Neural-network predictions (not simulated directly):

crystal & symmetry & theory & remark & result \\
\hline
ScHfRuAl & P4mm & ML-r2SCAN meta-GGA & - & ωp 2.41 eV \\
Hg0.3125Zn0.4375Cd0.25S/AlAs heterostructure on a (001) GaAs substrate & - & ML-HSE06 + spin-orbit coupling & this method failed a lab check & conduction band offset Ec(second layer) − Ec(first layer) 0.90 eV \\